A fitted model's guesses for materials that may not exist (not first-principles results).

## Hf5Si3/indium phosphide (110) metal-semiconductor junction
ML-DFT-r2SCAN results
interface energy E_int: 0.2 J/m2

## ErAu on CdS(10-10)
ML-DFT-r2SCAN results
interface energy E_int: -1.5 J/m2

## YRh5/AlGaAs2(110) metal-semiconductor junction
ML-DFT-r2SCAN results
interface energy E_int: -0.7 J/m2

## RuGa/zinc telluride (001) metal-semiconductor junction
ML-DFT-r2SCAN results
interface energy E_int: 0.9 J/m2

## YIr/silicon(100) metal-semiconductor junction, with segregated Zr
ML-DFT-r2SCAN results
interface energy E_int: -0.3 J/m2

## TaNi2Ga/gallium nitride (000-1) metal-semiconductor junction
ML-DFT-r2SCAN results
interface energy E_int: 1.5 J/m2

## Mo8P5/silicon(111) metal-semiconductor junction, with segregated Ga
ML-DFT-r2SCAN results
interface energy E_int: 1.0 J/m2

## MgGa2/diamond(111) metal-semiconductor junction
ML-DFT-r2SCAN results
interface energy E_int: 3.1 J/m2

## HfGa2/diamond(111) metal-semiconductor junction
ML-DFT-r2SCAN results
interface energy E_int: 3.1 J/m2

## tungsten diboride/silicon(111) metal-semiconductor junction, with segregated In
ML-DFT-r2SCAN results
interface energy E_int: 1.6 J/m2

## VH2 on Si(110), with segregated As
ML-DFT-r2SCAN results
interface energy E_int: 0.9 J/m2

## tungsten/diamond(111) metal-semiconductor junction
ML-DFT-r2SCAN results
interface energy E_int: 3.9 J/m2

## potassium/InGaP2(001) metal-semiconductor junction
ML-DFT-r2SCAN results
interface energy E_int: -0.2 J/m2

## RhSn on SiGe(001)
ML-DFT-r2SCAN results
interface energy E_int: 0.5 J/m2

## hafnium dihydride/silicon(111) metal-semiconductor junction
ML-DFT-r2SCAN results
interface energy E_int: 0.9 J/m2

## dihafnium silicide/gallium nitride (0001) metal-semiconductor junction
ML-DFT-r2SCAN results
interface energy E_int: -1.3 J/m2

## NbRh/silicon(111) metal-semiconductor junction, with segregated Ag
ML-DFT-r2SCAN results
interface energy E_int: -0.2 J/m2

## lutetium/O-terminated diamond(100) metal-semiconductor junction
ML-DFT-r2SCAN results
interface energy E_int: -7.1 J/m2

## ScPd/diamond(111) metal-semiconductor junction
ML-DFT-r2SCAN results
interface energy E_int: 2.5 J/m2

## Zr3Au/AlGaAs2(110) metal-semiconductor junction
ML-DFT-r2SCAN results
interface energy E_int: -0.2 J/m2

## VSn2/boron arsenide (001) metal-semiconductor junction
ML-DFT-r2SCAN results
interface energy E_int: 0.8 J/m2

## AuSn on diamond(001)
ML-DFT-r2SCAN results
interface energy E_int: 4.4 J/m2

## TaIr/SiGe(100) metal-semiconductor junction
ML-DFT-r2SCAN results
interface energy E_int: 0.7 J/m2

## pentatitanium trisilicide/gallium nitride (0001) metal-semiconductor junction
ML-DFT-r2SCAN results
interface energy E_int: 0.4 J/m2